Wherever a method is named below, the value is a machine-learned estimate of what it would give, not a calculation or measurement. Some random noise has been added.

Within the ML-predicted r²SCAN approximation, the interface segregation energy for S substituting for Si at the plane of contact between Ni₃Si and SiGe(001) (remark: an idealized interface) takes the value -2.70 eV.
The entry for N substituting for Si at the plane of contact between a-Si₀.₇Ge₀.₃O₂ and Si(001) (remark: an idealized interface; a learned potential made the glass) records the ML-predicted r²SCAN minimum segregation energy (interface minus semiconductor interior, at the most favourable site) as -2.56 eV.
Note that the ML-predicted r²SCAN bulk-to-interface transfer energy (dopant energy at the best interface site minus that in the semiconductor) for N on a host lattice site in the interfacial region of a-ZrO₁.₇₁N₀.₁₉/SiGe₃(001) (remark: an idealized interface; a learned potential made the glass) is -2.5 eV.
Result for Cr at an interstitial site at the boundary between Si(001) and a film of Cr (bcc) (remark: an idealized interface), ML-predicted r²SCAN level, interface segregation energy (referenced to the dopant inside the semiconductor, negative if the best interface site attracts it): -1.87 eV.
The ML-predicted r²SCAN functional places the interfacial segregation energy (energy at the preferred interface site, taking the semiconductor interior as zero) for B on the Si sublattice at the YB₂/Si(111) interface (remark: an idealized interface) at about -0.77 eV.
Checked the ML-predicted r²SCAN bulk-to-interface transfer energy (dopant energy at the best interface site minus that in the semiconductor) for the Te-on-Si substitution at the Si(001) face beneath a layer of a-Ta₀.₇Ga₀.₃O₂.₂ (remark: an idealized interface; a learned potential made the glass) and got -0.74 eV.
For the Mg-on-Si substitution at the interface between a-Hf₀.₅Zr₀.₅O₁.₄₅N₀.₃₆ and Si(001) (remark: an idealized interface; a learned potential made the glass), we find the ML-predicted r²SCAN interface segregation energy to be -1.50 eV.
What does ML-predicted r²SCAN give for the segregation energy (dopant energy at the best interface site minus that inside the semiconductor) of the LaZn₅ (relaxed from COD 2233312)/Ge(001) heterointerface hosting interstitial O (remark: an idealized interface)? about -1.8 eV.
Entry for a substitutional Al atom at the Ga/Si(001) interface (remark: an idealized interface): ML-predicted r²SCAN segregation energy (negative when the best interface site is more stable than a site inside the semiconductor) = -0.7 eV.
The ML-predicted r²SCAN number for the solute segregation energy (energy with the dopant at its preferred interface site less that with it in the semiconductor) of Ru at an interstitial site at the interface that Ge(001) forms with SrSi (remark: an idealized interface) is -2.0 eV.
Property: segregation energy per atom (most stable interface position minus a position inside the semiconductor); system: a substitutional In atom at the junction of a-Lu₀.₈Nb₀.₂O₁.₇ and Ge(001) (remark: an idealized interface; a learned potential made the glass); ML-predicted r²SCAN value: -0.87 eV.
The ML-predicted r²SCAN data give the segregation energy (minimum dopant energy over interface sites minus its energy within the semiconductor) for a single Cr interstitial where a-Al₀.₉Mg₀.₁O₁.₄₅ meets SiGe(001) (remark: an idealized interface; a learned potential made the glass) as -0.1 eV.
The ML-predicted r²SCAN result for the solute segregation energy (energy with the dopant at its preferred interface site less that with it in the semiconductor) of a single Nb interstitial located at the Si(110)/Pt boundary (remark: an idealized interface) is about -2.02 eV.
The short answer is that the ML-predicted r²SCAN dopant segregation energy (best interface site relative to the semiconductor interior, negative if the interface is preferred) for interstitial Hf at the buried interface of Zr₃In-covered Si(001) (remark: an idealized interface) is -2.89 eV.
Density functional theory with ML-predicted r²SCAN puts the interface segregation energy (lowest-energy interface site minus semiconductor bulk site) for Hf at an interstitial site at the buried interface of YIn₃ (relaxed from COD 1539399)-covered Ge(111) (remark: an idealized interface) at about -2.1 eV.
